Learned estimates of DFT results for known or invented materials (not calculations)

We ran ML-r²SCAN with HSE06 band edges on substitutional lithium on the magnesium site (Li<sub>Mg</sub>) in WMg<sub>3</sub>N<sub>4</sub> (Pmn2<sub>1</sub>) (remark: further charges may be stable) and found that its (-/0) thermodynamic transition level above the valence band edge is 0.77 eV.
When the Si(001)–Ca<sub>2</sub>N interface, with interfacial Zn is calculated with ML-r²SCAN, the γ<sub>int</sub> is -0.05 J/m^2.
We ran ML-r²SCAN+rVV10 with HSE06 band edges on Ti on Ga's site in Ga4AlSb5 (R3m) (in the growth that favours it most) (remark: further charges may be stable) and found that its formation energy with the Fermi level at midgap is 1.85 eV.
When the (1 0 0) Pt<sub>3</sub>Ir<sub>2</sub>P<sub>10</sub> surface (Pc) (from the bulk band edges) is calculated with ML-HSE06, the valence band maximum below the vacuum level is 5.63 eV.
When CoFeCdZrO<sub>6</sub> (P2/c) is calculated with ML-r²SCAN+U, the hole effective mass is 4.3 m0.
We ran ML-HSE06 on substitutional carbon on the sulfur site (C<sub>S</sub>) in ullmannite-type IrBiS (remark: further charges may be stable) and found that its (-/0) thermodynamic transition level above the valence band edge is 0.81 eV.
When As<sub>2</sub>O<sub>5</sub>(100) [P2<sub>1</sub>2<sub>1</sub>2<sub>1</sub>] deposited on RbI(100) [Fm-3m] is calculated with ML-r²SCAN+rVV10 (remark: this method failed a lab check), the work per unit area to separate the interface into two free surfaces is 0.53 J/m^2.
We ran ML-r²SCAN on AuRuTl<sub>3</sub>Y<sub>4</sub>La<sub>23</sub> (R3m) and found that its bulk modulus is 31.7 GPa.
We ran ML-r²SCAN on the (3 1 0) Al<sub>5</sub>NaO<sub>8</sub> surface (F-43m) and found that its specific surface energy is 1.47 J/m^2.
We ran ML-HSE06 with spin-orbit coupling on Sn<sub>2</sub>Ni<sub>5</sub>Cu<sub>2</sub>GeAs<sub>6</sub> (P-6) and found that its estimated energy band gap is 0.00 eV.
We ran ML-r²SCANh on PaSmO<sub>4</sub> (R-3m) and found that its static relative permittivity is 20.6.
When amorphous Si<sub>0.93</sub>Sc<sub>0.07</sub>O<sub>1.38</sub>N<sub>0.39</sub> is calculated with ML-r²SCAN (remark: a learned potential made the glass), the ΔE<sub>f</sub> is -2.47 eV per atom.
We ran ML-r²SCAN+rVV10 with HSE06 band edges on Ag(111) [Fm-3m]/GeO<sub>2</sub>(10-10) [P3<sub>1</sub>21], coincidence cell 2 (remark: this method failed a lab check) and found that its Schottky barrier to the conduction band is 2.21 eV.
We ran ML-PBEsol on the (1 0 1) Ca<sub>2</sub>SrN<sub>2</sub> surface (C2/m) and found that its specific surface energy is 0.63 J/m^2.
We ran ML-r²SCAN on As in Ti at 600 K and found that its grain boundary segregation free energy is -0.46 eV.
When amorphous Ga57Mg18Fe15Al10 oxide is calculated with ML-r²SCAN+rVV10 (remark: a learned potential made the glass), the Young's modulus E is 114 GPa.
When ZnCuO<sub>2</sub> (Cmme) is calculated with ML-r²SCAN (remark: without LO-TO splitting), the maximum zone-center phonon frequency (no LO-TO splitting) is 593 cm⁻¹.
When a dilute Ir dopant in titanium (P6<sub>3</sub>/mmc) is calculated with ML-r²SCAN, the solution energy referenced to the solute's elemental chemical potential is -1.36 eV.
We ran ML-r²SCAN on crystalline WC on amorphous HfSiO4 (remark: a learned potential made the glass; this method failed a lab check) and found that its effective work function of the metal on the dielectric is 4.52 eV.
We ran ML-G0W0 with spin-orbit coupling on Ga<sub>2</sub>CaTe<sub>4</sub> (I422) and found that its estimated energy band gap is 1.05 eV.
We ran ML-r²SCAN+U on Na<sub>2</sub>MnTi<sub>3</sub>V<sub>6</sub>O<sub>24</sub> (P1) and found that its E<sub>form</sub> is -2.54 eV per atom.
We ran ML-r²SCAN on CrRh3 (P-6m2) and found that its E<sub>form</sub> is -0.06 eV per atom.
When the (1 0 0) IrCo<sub>2</sub>Cr surface (Cmcm) is calculated with ML-r²SCAN, the work function φ is 4.66 eV.
When the In<sub>x</sub>Al<sub>1−x</sub>As (x = 0.875)/AlP interface, coherently strained to (001)-oriented GaSb is calculated with ML-HSE06 + SOC (remark: this method failed a lab check), the ΔE<sub>c</sub> (AlP relative to In<sub>0.875</sub>Al<sub>0.125</sub>As) is 0.32 eV.